Fe2Cu5Pt5 [C2/m] by ML-DFT-r2SCAN => ω_p 4.4 eV
V2Ni [P42/mnm] by ML-DFT-r2SCAN => ω_p 2.3 eV
La8CoRhPt2 [P2/m] by ML-DFT-r2SCAN => ω_p 2.4 eV
Mn3Ni24Ge5 [P4/mmm] by ML-DFT-r2SCAN => ω_p 2.9 eV
LuRh3N [Pm-3m] by ML-DFT-r2SCAN => ω_p 4.2 eV
Hf2CoPd [Fm-3m] by ML-DFT-r2SCAN => ω_p 4.4 eV
CeBe2Ge2 [I4/mmm] by ML-DFT-r2SCAN => ω_p 3.3 eV
Li2Zr3Cu2P5 [C2/m] by ML-DFT-r2SCAN => ω_p 3.0 eV